Neither calculated nor measured, every value below is a machine-learned model's estimate of what the named method would find. Some random noise has been added.

When S substituting for Si at the boundary between Si(110) and a film of Mo3Ge (remark: an idealized interface) is treated with surrogate r2SCAN, the dopant segregation energy is -2.3 eV.
With exchange and correlation described by surrogate r2SCAN, the segregation energy per atom (most stable interface position minus a position inside the semiconductor) for the VIr3/SiGe(110) interface with the Ga-on-Si substitution (remark: an idealized interface) is -0.43 eV.
With the surrogate r2SCAN functional, the bulk-to-interface transfer energy (dopant energy at the best interface site minus that in the semiconductor) for the PtIn2/Si(111) heterointerface hosting Bi on a host lattice site (remark: an idealized interface) works out to -1.37 eV.
For the Cl interstitial located at the Si(111)/PdTe boundary (remark: an idealized interface), the interfacial dopant segregation energy expected from surrogate r2SCAN is about -2.9 eV.
The table lists the surrogate r2SCAN segregation energy per dopant atom for the Ti interstitial located at the Si(110)/NbPt2 (relaxed from COD 1523673) boundary (remark: an idealized interface) as -1.5 eV.
We report the surrogate r2SCAN minimum segregation energy (interface minus semiconductor interior, at the most favourable site) for a single B interstitial at the buried interface of amorphous SiO1.22N0.52-covered Si(001) (remark: an idealized interface; a learned potential made the glass) as -2.21 eV.
Result for one vanadium atom in an interstitial position at the interface that Ge(001) forms with Os (hcp) (remark: an idealized interface), surrogate r2SCAN level, minimum segregation energy (interface minus semiconductor interior, at the most favourable site): -3.49 eV.
The surrogate r2SCAN functional places the segregation energy (final minus initial energy as the dopant leaves the semiconductor interior for the best interface site) for the N interstitial placed at the CaGe-on-SiGe(001) interface (remark: an idealized interface) at -2.2 eV.
In surrogate r2SCAN, the interfacial dopant segregation energy associated with one Cr atom in an interstitial position in the interfacial region of CaAl2/Si(001) (remark: an idealized interface) is about -1.9 eV.
The entry for an interface between Ti3Ga and Si(111) containing B on a host lattice site (remark: an idealized interface) records the surrogate r2SCAN segregation energy per dopant atom as -1.4 eV.
For the dopant segregation energy (positive if the dopant prefers the semiconductor interior to every interface site) for S on the Ge sublattice at the boundary between Ge(001) and a film of Pt (remark: an idealized interface), the surrogate r2SCAN value is -1.7 eV.
With surrogate r2SCAN, the interfacial segregation energy (energy at the preferred interface site, taking the semiconductor interior as zero) for Si at a site normally held by Ge where V3Ge meets Ge(110) (remark: an idealized interface) is -0.27 eV.
The table lists the surrogate r2SCAN bulk-to-interface segregation energy for an interface between V (bcc) and SiGe(001) containing Bi on the Si sublattice (remark: an idealized interface) as about -1.3 eV.
The surrogate r2SCAN solute segregation energy (energy with the dopant at its preferred interface site less that with it in the semiconductor) for an interface between Yb and Si(110) containing substitutional Ge (remark: an idealized interface) is about -0.4 eV.
